ML estimates for known or invented materials:

When the ordered YSb0.75As0.25 (112) surface (space group Cmmm, No. 65) is calculated with ML-RPBE, the RPBE ΔE_ads(*N) is 0.66 eV.

When a F-on-Te substitution in Ag2Ga2Se3Te (space group C2, No. 5) is calculated with ML-r2SCAN+rVV10 with HSE06 band edges (remark: further charges may be stable), the (0/+1) donor level above the valence band is 1.12 eV.

We ran ML-r²SCAN on Mg2O3Ti9Zn (space group P2/m, No. 10) and found that its electron-phonon resistivity at 300 K is 98 μΩ cm.

When the CaCd2Se3 (051) surface (space group Imm2, No. 44) is calculated with ML-r2SCAN+rVV10, the surface energy γ is 0.51 J/m².

When B2NiO16S4 (space group P-1, No. 2) is calculated with ML-GW (G₀W₀@r2SCAN), the predicted E_gap is 6.90 eV.

When largely disordered LuNb on amorphous Al2O3 with 7 O/nm² between them is calculated with ML-r²SCAN (remark: a learned potential made the glass), the unrelaxed work of adhesion is 3.27 J/m².

When melt-quenched amorphous Sc0.54Hf0.46O1.73 is calculated with ML-r2SCAN+rVV10 (remark: a learned potential made the glass), the formation energy per atom is -3.76 eV per atom.

We ran ML-r2SCAN+rVV10 on GeKSb (space group P-31m, No. 162) and found that its hole effective mass m_h* is 0.35 m_0.

When non-crystalline Al₀.₆₄Ta₀.₂₄Hf₀.₁₂O₀.₇₉N₀.₆₇ is calculated with ML-r2SCAN+rVV10 (remark: a learned potential made the glass), the mass density ρ_m is 6.02 g cm⁻³.

When Al hopping between interstitial positions in ordered AlSb0.25P0.75 (space group P-43m, No. 215) (ion charge: 3, path: the easiest) is calculated with ML-r2SCAN+rVV10 on a learned potential's paths, the migration energy is 0.93 eV.

We ran ML-HSE06+SOC on ZnTe/Zn0.9375Hg0.0625Te, coherently strained to (001)-oriented ZnTe (remark: this method failed a lab check) and found that its E_v(ZnTe) - E_v(Hg0.0625Zn0.9375Te) is -0.05 eV.

When a Mo-on-Zr substitution in O8P2SrZr (space group P-1, No. 2) is calculated with ML-HSE (remark: further charges may be stable), the acceptor ionization energy (−1/0) is 3.72 eV.

When In0.1875Al0.125Ga0.6875As0.5P0.5/ZnTe0.25Se0.75, coherently strained to (001)-oriented GaAs is calculated with ML-HSE06+SOC (remark: this method failed a lab check), the E_c(ZnSe0.75Te0.25) - E_c(In0.1875Al0.125Ga0.6875As0.5P0.5) is -0.03 eV.

We ran ML-r2SCAN+rVV10 on bilayer Pd5GaGe2 (remark: this method failed a lab check) and found that its work of adhesion is 0.493 J/m².

We ran ML-r2SCAN+rVV10 on BaCa2OSb2Sr (space group I4mm, No. 107) and found that its hole effective mass m_h* is 0.34 m_0.

When VCoSi on InGaAs2(001) is calculated with ML-r²SCAN, the interfacial energy σ is 1.70 J/m².